Calculated results with some random noise added

crystal & symmetry & system & functional & remark & result \\
\hline
4H-SiC & P63mc, #186 & O_C-S_C & approximate HSE & - & double donor level (+/2+) above Ev 2.27 eV \\
baddeleyite-type HfO2 & - & N_i-N_i & approximate HSE & - & transition level (0/2+) above Ev 1.96 eV \\
α-Al2O3 & R-3c, #167 & C_Al-C_Al & approximate HSE & the host may rearrange around C_Al–C_Al(0); C_Al–C_Al(0) may not be converged & transition level (2-/0) above Ev 5.03 eV \\
hexagonal La2O3 & P-3m1, #164 & Hf_La-Hf_La & approximate HSE & - & transition level (0/2+) above Ev 4.39 eV \\
monoclinic ZrO2 & P21/c & Ta on Zr's site next to interstitial O & approximate HSE & Ta_Zr–O_i(+1) is lower with its parts further apart & transition level (-/+) above Ev 2.7 eV \\